Calculated results with some random noise added

At the approximate r²SCAN level, the N–vacancy pair moving on the O sublattice in orthorhombic HfO₂ (hafnium oxide) [Pca2₁] (polar orthorhombic, singly positive) shows a migration energy barrier along the [0 0 1] direction of 1.04 eV. According to approximate HSE, Cd on Ga's site next to interstitial Ga in wurtzite GaN [P63mc] has an E_bind (Fermi level at the conduction band minimum, energy released on pairing) of 1.33 eV.